Output of a DFT surrogate for possibly hypothetical materials (not simulated directly)

Formula	Space group	Case	Functional	Remark	Result
monoclinic BaO9TeW2	P21	interstitial H atom	ML-r2SCAN with HSE06 band edges	further charges may be stable	(0/+) charge transition level above the VBM 3.49 eV
Zn(10-10)–MoS2 monolayer interface	-	-	ML-r2SCAN+rVV10	-	unrelaxed interfacial cleavage energy 0.43 J m-2
Re4Mo5Se6S36	P3	-	ML-HSE06+D3	-	estimated Eg 2.19 eV
tetragonal CaGa5Zr4	I4/m	(1 2 1) slab	ML-r2SCAN meta-GGA	-	work function 3.80 eV
trigonal BPt2Ta	P-3m1	Pt vacancy diffusion, path: the easiest	ML-r2SCAN on a learned potential's paths	-	migration energy barrier 1.28 eV
P63/mmc Zr(10-11) on Pnma GeS(100)	-	-	ML-r2SCAN+rVV10	this method failed a lab check	ideal work of separation (W_sep) 2.91 J m-2
BiOCl	P4/nmm	V on Bi's site	ML-HSE06 hybrid DFT	further charges may be stable	(-/0) charge transition level above the VBM 3.03 eV
tetragonal NiO5V	P4/n	-	ML-r2SCAN+U	-	ΔEf -1.38 eV atom⁻¹